Estimated by a model fitted to DFT

## Al2O3(11−20) (corundum type)/Rh(111) interface
ML-predicted r²SCAN+rVV10 results
remark: this method failed a lab check: a work of adhesion's change between two substrates
work of separation: 1.7 J/m²

## Pt(001) on N-ended TaN(10−12) (tungsten carbide structure)
ML-predicted r²SCAN+rVV10 results
remark: this method has passed no lab check, and failed one on pairs that react
work of separation: 2.6 J/m²

## SrTiO3(110) covered by ilmenite-type CaSnO3(01-12)
ML-predicted r²SCAN+rVV10 results
work of separation: 1.4 J/m²

## Y2Ti2O7(100) covered by Sr4As2O(001)
ML-predicted r²SCAN+rVV10 results
work of separation: 1.7 J/m²

## VN(100) covered by V3B4(001)
ML-predicted r²SCAN+rVV10 results
work of separation: 6 J/m²

## Pm-3m YMg(111) on Fm-3m Ir(100)
ML-predicted r²SCAN+rVV10 results
work of separation: 4.5 J/m²

## orthorhombic perovskite-structured SrSnO3(001)/Sb(0001) interface
ML-predicted r²SCAN+rVV10 results
remark: this method failed a lab check: a work of adhesion's change between two substrates
work of separation: 0.6 J/m²

## Pm-3m LaPd3(100) on Im-3m Cr(110)
ML-predicted r²SCAN+rVV10 results
work of separation: 3.9 J/m²